Formula	Symmetry	System	Theory	Surface energy per unit area [J m⁻²]
Ba₂MgTe₃	Pnma, orthorhombic	(001) surface plane	ML-DFT-r2SCAN	0.39
CrFe₂B₁₂	Pnnm, orthorhombic	(221) surface plane	ML-DFT-r2SCAN	2.45